Estimated by a model fitted to DFT

{"formula": "tetragonal TiAl3(001) with a cubic HoMg(100) overlayer", "xc": "surrogate r²SCAN+rVV10", "separation work [J m⁻²]": 2.84}
{"formula": "tetragonal Ti5Se4(110) with an orthorhombic Mo2C(111) overlayer", "xc": "surrogate r²SCAN+rVV10", "separation work [J m⁻²]": 2.46}
{"formula": "orthorhombic HfSi(001) with a hexagonal Pt2Si3(0001) overlayer", "xc": "surrogate r²SCAN+rVV10", "separation work [J m⁻²]": 3.12}
{"formula": "Fm-3m Cu(111) on I4/m Nb5Te4(110)", "xc": "surrogate r²SCAN+rVV10", "separation work [J m⁻²]": 1.51}
{"formula": "trigonal MgAl2C2(0001) with a tetragonal CuBSe2(110) overlayer", "xc": "surrogate r²SCAN+rVV10", "separation work [J m⁻²]": 0.61}
{"formula": "tetragonal LaCuOS(101) with an orthorhombic HfSi2(001) overlayer", "xc": "surrogate r²SCAN+rVV10", "remark": "this method failed a lab check: work of separation", "separation work [J m⁻²]": 1.38}
{"formula": "hexagonal K3P(10-10) with a rhombohedral Sb(0001) overlayer", "xc": "surrogate r²SCAN+rVV10", "remark": "this method failed a lab check: work of separation", "separation work [J m⁻²]": 0.36}
{"formula": "cubic CaSe(100) with an orthorhombic Sr2Nb2O7(010) overlayer", "xc": "surrogate r²SCAN+rVV10", "separation work [J m⁻²]": 0.51}
{"formula": "I4/mmm ZrAl3(001) on Fm-3m ZrC(100)", "xc": "surrogate r²SCAN+rVV10", "separation work [J m⁻²]": 2.12}
{"formula": "orthorhombic SrH2(011) with a rhombohedral PtCoO2(01-12) overlayer", "xc": "surrogate r²SCAN+rVV10", "remark": "this method failed a lab check: work of separation", "separation work [J m⁻²]": 1.84}
{"formula": "cubic TmIn3(100) with a hexagonal Dy(0001) overlayer", "xc": "surrogate r²SCAN+rVV10", "separation work [J m⁻²]": 2.34}
{"formula": "Zr(0001) coating on Ni2Si(101)", "xc": "surrogate r²SCAN+rVV10", "remark": "this method has passed no lab check, and failed one on pairs that react", "ideal work of separation (W_sep) [J m⁻²]": 4.35}
{"formula": "tetragonal TaO2(100) with an orthorhombic TiGe2(111) overlayer", "xc": "surrogate r²SCAN+rVV10", "separation work [J m⁻²]": 1.26}
{"formula": "Ag(001) on SrO(110) (rock salt structure)", "xc": "surrogate r²SCAN+rVV10", "remark": "this method failed a lab check: a work of adhesion's change between two substrates", "ideal work of separation (W_sep) [J m⁻²]": 0.99}
{"formula": "Tl(0001) coating on N-terminated MoN(11−20)", "xc": "surrogate r²SCAN+rVV10", "remark": "this method has passed no lab check, and failed one on pairs that react", "ideal work of separation (W_sep) [J m⁻²]": 0.85}
{"formula": "monoclinic BaBiO3(001) with a trigonal PtS2(0001) overlayer", "xc": "surrogate r²SCAN+rVV10", "separation work [J m⁻²]": 0.36}